# Output of a DFT surrogate for materials that may not exist (not first-principles results)

Compound, Theory, Rigid work of separation [J m⁻²]
Au(111)/1L-BiOI junction, ML-r2SCAN+rVV10, 0.43